Estimates for ideal, clean interfaces

1. ruthenium aluminide (110)/calcium tungstate (112) interface: ML-r2SCAN+rVV10 (remark: this method failed a lab check: a work of adhesion's change between two substrates) ideal work of separation (W_sep) 0.8 J/m²
2. Pm-3n W(111) on Im-3m V(110): ML-r2SCAN+rVV10 separation work 5.8 J/m²
3. Cmcm Pd3Te2(010) on Immm LiC(011): ML-r2SCAN+rVV10 (remark: this method failed a lab check: work of separation) separation work 0.9 J/m²
4. HgIn (01-12)/titanium monosilicide (110) stack: ML-r2SCAN+rVV10 separation work 1.6 J/m²
5. scandium diboride (10-11)/niobium arsenide (001) stack: ML-r2SCAN+rVV10 separation work 3.7 J/m²
6. lanthanum (001)/Sr-terminated strontium zirconate (010) interface: ML-r2SCAN+rVV10 (remark: this method failed a lab check: a work of adhesion's change between two substrates) ideal work of separation (W_sep) 1.2 J/m²
7. hafnium monosilicide (210)/hafnium dodecaboride (100) stack: ML-r2SCAN+rVV10 separation work 3.5 J/m²
8. lithium fluoride (100)/ruthenium diselenide (100) stack: ML-r2SCAN+rVV10 separation work 0.3 J/m²
9. Immm CsO(010) on P213 OsSi(110): ML-r2SCAN+rVV10 separation work 1.2 J/m²
10. titanium (10-11)/MnPd (001) stack: ML-r2SCAN+rVV10 separation work 4.5 J/m²
11. tantalum oxynitride (100)/aluminum fluoride (01-12) stack: ML-r2SCAN+rVV10 separation work 1.7 J/m²
12. LaRh2 (110)/tin (110) stack: ML-r2SCAN+rVV10 separation work 2.8 J/m²
13. P4/mmm CoPt(001) on P63/mmc PdTe(10-10): ML-r2SCAN+rVV10 separation work 2.4 J/m²
14. cerium (001)/cobalt disilicide (111) interface: ML-r2SCAN+rVV10 (remark: this method has passed no lab check, and failed one on pairs that react) ideal work of separation (W_sep) 3.7 J/m²
15. Nb3B4 (001)/copper(I) chloride (110) stack: ML-r2SCAN+rVV10 (remark: this method failed a lab check: work of separation) separation work 2.3 J/m²
16. NbRu (101)/TiRu (111) stack: ML-r2SCAN+rVV10 separation work 4.6 J/m²